CaHfW6B4 in Pmmm by ML-DFT-r2SCAN => minimum principal-axis bare plasma energy ħω_p,min 2.4 eV
VFe2NiSn4Au3 in I4/mcm by ML-DFT-r2SCAN => minimum principal-axis bare plasma energy ħω_p,min 2.8 eV
La3Ir2Cu3 in Cmcm by ML-DFT-r2SCAN => minimum principal-axis bare plasma energy ħω_p,min 2.0 eV
YPtAl3 in I4mm by ML-DFT-r2SCAN => minimum principal-axis bare plasma energy ħω_p,min 4.8 eV
Sr2Al7Si in P-4m2 by ML-DFT-r2SCAN => minimum principal-axis bare plasma energy ħω_p,min 1.7 eV
CsTiNb3Te6 in P21/m by ML-r2SCAN+rVV10 => minimum principal-axis bare plasma energy ħω_p,min 0.6 eV
Ca6As3Pa2S in C2/m by ML-DFT-r2SCAN => minimum principal-axis bare plasma energy ħω_p,min 0.8 eV
V2Rh5Ge in Cmmm by ML-DFT-r2SCAN => minimum principal-axis bare plasma energy ħω_p,min 2.4 eV
La6MgAl2InGe4 in P4mm by ML-DFT-r2SCAN => minimum principal-axis bare plasma energy ħω_p,min 1.3 eV
Ca2Mg3Pt in R-3m by ML-DFT-r2SCAN => minimum principal-axis bare plasma energy ħω_p,min 4.5 eV
La2Sc3PtZn4 in P-4m2 by ML-DFT-r2SCAN => minimum principal-axis bare plasma energy ħω_p,min 2.0 eV
Ca4P3 in R-3m by ML-r2SCAN+rVV10 => minimum principal-axis bare plasma energy ħω_p,min 1.6 eV
Sc2NbZn3Cu2 in F-43m by ML-DFT-r2SCAN => minimum principal-axis bare plasma energy ħω_p,min 2.6 eV
Fe3BC in Pn-3m by ML-DFT-r2SCAN => minimum principal-axis bare plasma energy ħω_p,min 3.0 eV
Zr6SAs2Bi3 in C2/m by ML-DFT-r2SCAN => minimum principal-axis bare plasma energy ħω_p,min 2.1 eV
Ti7V19Re4Ni7 in P-4m2 by ML-DFT-r2SCAN => minimum principal-axis bare plasma energy ħω_p,min 1.8 eV